Approximate values: calculated results with some random noise added.

The value we adopt for the approximate hybrid DFT (HSE06) (0/+) thermodynamic transition level above the valence band edge of Ti incorporated on the Mg sublattice adjacent to Al incorporated on the Mg sublattice (Ti_Mg–Al_Mg) in MgO is about 6.18 eV.
With the approximate DFT (r2SCAN) functional, the (5-/3-) thermodynamic transition level above the valence band edge for F on O's site next to a vacancy of Hf in HfO2 (Pca21) (remark: F_O–v_Hf(-5) may not be converged; F_O–v_Hf can rearrange into a lower defect) works out to 5.04 eV.
In approximate PBE0, the (2-/0) thermodynamic transition level above the valence band edge associated with C on N's site next to interstitial H in wurtzite AlN (P63mc) is about 4.80 eV.
System: a Zr monovacancy adjacent to F incorporated on the O sublattice (V_Zr–F_O) in monoclinic ordered Hf0.5Zr0.5O2 (No. 7, an ordered alloy) (remark: the host may rearrange around F_O–v_Zr(0); F_O–v_Zr can rearrange into a lower defect); functional: approximate hybrid DFT (HSE06); (-/0) thermodynamic transition level above the valence band edge: about 1.79 eV.
The approximate PBE0 (-/0) thermodynamic transition level above the valence band edge for Li incorporated on the Al sublattice adjacent to Li incorporated on the Al sublattice (Li_Al–Li_Al) in AlN (remark: the host may rearrange around Li_Al–Li_Al(0); Li_Al–Li_Al can rearrange into a lower defect) is about 2.3 eV.
[approximate PBE0] The (-/0) thermodynamic transition level above the valence band edge for Si incorporated on the Al sublattice adjacent to C incorporated on the O sublattice (Si_Al–C_O) in corundum (Al2O3) is 5.01 eV.
In approximate PBE0, the (2-/0) thermodynamic transition level above the valence band edge associated with P incorporated on the Si sublattice adjacent to F incorporated on the O sublattice (P_Si–F_O) in α-quartz SiO2 (No. 154) is about 7.70 eV.
Note that the approximate hybrid DFT (HSE06) (0/+) thermodynamic transition level above the valence band edge for a native O interstitial (O_i) in corundum (Al2O3) is 0.99 eV.
Approximate hybrid DFT (HSE06) puts the (2-/0) thermodynamic transition level above the valence band edge for Mg incorporated on the B sublattice adjacent to C incorporated on the B sublattice (Mg_B–C_B) in hexagonal BN (remark: C_B–Mg_B(-2) has rearranged away from the named sites) at 5.3 eV.
We consider Sn incorporated on the Ga sublattice adjacent to Si incorporated on the Ga sublattice (Sn_Ga–Si_Ga) in monoclinic InGaZnO4 (No. 10, an ordered alloy) (remark: at or just beyond a band edge in HSE06), for which the approximate DFT (r2SCAN) (0/2+) thermodynamic transition level above the valence band edge is about 1.99 eV.
Estimated (-/0) thermodynamic transition level above the valence band edge for Zn incorporated on the Al sublattice (Zn_Al) in corundum (Al2O3) (approximate hybrid DFT (HSE06)): 0.96 eV.
As for La incorporated on the Hf sublattice adjacent to Al incorporated on the Zr sublattice (La_Hf–Al_Zr) in monoclinic ordered Hf0.5Zr0.5O2 (No. 7, an ordered alloy) (remark: the host may rearrange around Al_Zr–La_Hf(+1); the host may rearrange around Al_Zr–La_Hf(0)), the (0/+) thermodynamic transition level above the valence band edge with approximate hybrid DFT (HSE06) comes out at 0.6 eV.
The approximate PBE0 prediction for the (2-/-) thermodynamic transition level above the valence band edge of Mg incorporated on the Si sublattice adjacent to Ge incorporated on the Si sublattice (Mg_Si–Ge_Si) in β-Si3N4 (remark: Ge_Si–Mg_Si(-2) is lower with its parts further apart) is 2.27 eV.
What does approximate hybrid DFT (HSE06) give for the (3-/2-) thermodynamic transition level above the valence band edge of Sc on Zr's site next to Si on Zr's site in monoclinic ZrO2 (P21/c) (remark: some electrons of Sc_Zr–Si_Zr(-2) may be the host's own; some electrons of Sc_Zr–Si_Zr(-3) may be the host's own)? 5.6 eV.
